a-Ge<sub>0.6</sub>Ca<sub>0.4</sub>O<sub>1.6</sub> deposited on gallium nitride / ML-r²SCAN with hybrid band edges (remark: a learned potential made the glass; this method failed a lab check) / electron injection barrier: 1.3 eV
LiInZrSe<sub>3</sub> [#63], Zr<sub>Li</sub> defect, at the allowed chemical potentials that minimize its formation energy / ML-r²SCAN with HSE06 band edges (remark: further charges may be stable) / midgap formation energy: 0.4 eV
CaSnN2 [Fdd2], Vac_Sn / ML-r²SCAN with HSE06 band edges (remark: further charges may be stable) / transition level ε(0/1-) measured from the VBM: 1.9 eV
amorphous zirconium zinc barium oxynitride (Zn/(Zr+Zn+Ba) = 0.41, Ba/(Zr+Zn+Ba) = 0.13, N/(N+O) = 0.16) / ML-r²SCAN (remark: a learned potential made the glass) / low-frequency dielectric constant: 19
Pt<sub>3</sub>Be/a-ZrO<sub>2</sub> gate stack / ML-r²SCAN (remark: a learned potential made the glass) / unrelaxed W<sub>sep</sub>: 2.0 J m⁻²
niobium iron antimonide (110) (F-43m) covered by diplatinum silicide (100) (I4/mmm) / ML-r²SCAN+rVV10 (remark: this method failed a lab check) / W<sub>sep</sub>: 3.3 J m⁻²
amorphous Si<sub>0.64</sub>Sc<sub>0.23</sub>Ta<sub>0.13</sub>O<sub>1.95</sub> / ML-r²SCAN (remark: a learned potential made the glass) / estimated E<sub>gap</sub> (incl. tail states): 4.1 eV
CuScCr<sub>4</sub>S<sub>8</sub> [#216], 300 K / ML-r²SCAN / phonon thermal conductivity of the isotopically pure crystal: 10 W/(m·K)
dihafnium silicide/diamond(111) stack / ML-r²SCAN / specific interface energy γ<sub>i</sub>: 3.1 J m⁻²
Mg<sub>2</sub>PaN<sub>3</sub> [#71] / ML-r²SCAN / effective mass of holes: 0.9 m₀
CsTiTc<sub>3</sub>Si<sub>8</sub>Sb<sub>16</sub> [#187] / ML-r²SCAN / bulk modulus B: 26 GPa
LiMgPdGa [#160] / ML-r²SCAN / shear modulus G: 33 GPa
amorphous Si<sub>0.42</sub>Ti<sub>0.32</sub>Mg<sub>0.26</sub>O<sub>1.74</sub> / ML-HSE06 (remark: a learned potential made the glass) / estimated E<sub>gap</sub> (incl. tail states): 4.4 eV
Pt<sub>2</sub>Ag<sub>5</sub>Au<sub>5</sub> [#12] / ML-r²SCAN / plasma frequency: 6.1 eV
Sr<sub>2</sub>PO<sub>3</sub>N [#62], C<sub>O</sub> defect / ML-r²SCAN with HSE06 band edges (remark: further charges may be stable) / transition level ε(1+/0) measured from the VBM: 1.9 eV
YScCu<sub>2</sub>Se<sub>2</sub>S<sub>2</sub> [#19] / ML-HSE06 / estimated electronic band gap: 2.0 eV
amorphous Ga65Mo27P8 oxide / ML-r²SCAN with HSE06's shift (remark: a learned potential made the glass; this method failed a lab check) / estimated Tauc optical gap: 4.1 eV
amorphous Mg0.8Si0.2S1.2 on Si / ML-r²SCAN with hybrid band edges (remark: a learned potential made the glass; this method failed a lab check) / electron injection barrier: 1.7 eV
Mg<sub>5</sub>SeO<sub>4</sub> [#1], V<sub>O</sub> defect, at the allowed chemical potentials that minimize its formation energy / ML-r²SCAN with HSE06 band edges (remark: further charges may be stable) / midgap formation energy: 0.8 eV
ZrRuSi/germanium(111) stack / ML-r²SCAN / specific interface energy γ<sub>i</sub>: 0.8 J m⁻²
amorphous In<sub>0.67</sub>Te<sub>0.33</sub>O<sub>1.67</sub> / ML-r²SCAN+rVV10 (remark: a learned potential made the glass) / formation energy E<sub>f</sub>: -1.6 eV per atom
Pr<sub>2</sub>AsSe<sub>2</sub>S [#5] / ML-HSE06 / shear modulus G: 36 GPa
Y<sub>7</sub>Rh<sub>2</sub>S<sub>2</sub> [#44] / ML-r²SCAN / plasma frequency: 1.6 eV
Ba3B2Te6 [C2/c] / ML-r²SCAN+rVV10 (remark: without LO-TO splitting) / maximum zone-center phonon frequency (no LO-TO splitting): 654 cm^-1